Values estimated by a neural network.

When monoclinic ScAsO₃ in P2₁/c, monoclinic is calculated with ML-r2SCAN+U, the hole DOS effective mass is 4.8 m_e. When orthorhombic CaMg₁₄NiO₁₆ (calcium magnesium nickel oxide) in Pmmm, orthorhombic is calculated with ML-r2SCAN+rVV10, the hole DOS effective mass is 6.5 m_e. When rhombohedral ScPaSe₄ (scandium protactinium selenide) in R-3m, rhombohedral is calculated with ML-r2SCAN, the hole DOS effective mass is 0.98 m_e. We ran ML-r2SCAN on Cu2CePtO6 in Fm-3m and found that its hole DOS effective mass is 6.4 m_e. We ran ML-r2SCAN+rVV10 on triclinic C₁₂H₁₂F₃NO₃Se in P1, triclinic and found that its hole DOS effective mass is 10.8 m_e. When monoclinic C₁₅F₁₄GdSe₄ in Cc, monoclinic is calculated with ML-r2SCAN+rVV10, the hole DOS effective mass is 5.7 m_e. When monoclinic Li₄CuSbO₆ in C2, monoclinic is calculated with ML-r2SCAN+U, the hole DOS effective mass is 7.3 m_e. When C4N4Te in P212121 is calculated with ML-r2SCAN+rVV10, the hole DOS effective mass is 5.4 m_e. We ran ML-r2SCAN on triclinic Cs₃Ni₂Se₄ (cesium nickel selenide) in P-1, triclinic and found that its hole DOS effective mass is 6.5 m_e. When triclinic Mn₃V₄SnP₄O₂₀ in P-1, triclinic is calculated with ML-r2SCAN+U, the hole DOS effective mass is 9.8 m_e. When monoclinic As₂SeI₈ in C2/m, monoclinic is calculated with ML-r2SCAN+rVV10, the hole DOS effective mass is 3.02 m_e. We ran ML-r2SCAN+rVV10 on monoclinic C₁₂H₁₄CoN₄O₆S₂ in P2₁/c, monoclinic and found that its hole DOS effective mass is 9.7 m_e.